Within ML-DFT (r2SCAN), the (011) surface of HfMo [Cmmm] is found to have a surface energy σ of 2.3 J/m2.